Estimated by a model fitted to DFT

We ran ML-HSE06 on the Cu-Ta pair (CuAl–TaAl) in aluminium arsenide and found that its E_bind (Cu_Al′′ + Ta_Al•• -> (Cu_Al–Ta_Al)×, positive means attraction) is 1.35 eV.
We ran estimated HSE06 on the Hf-N pair (HfZn–NO) in zinc monoxide and found that its E_bind (Hf_Zn•• + N_O× -> (Hf_Zn–N_O)••, positive means attraction) is 0.15 eV.
When the F-Sb pair (F_i–Sb_i) in gallium(III) antimonide is calculated with surrogate HSE06, the E_bind (neutral pair from neutral constituents, positive means attraction) is 1.05 eV.
When the S-Fe pair (S_O–Fe_i) in beta-gallium sesquioxide (space group C2/m, monoclinic) is calculated with ML-estimated HSE06 (remark: shallow levels aren't counted), the (2+/+) defect level above the top of the valence band is 2.18 eV.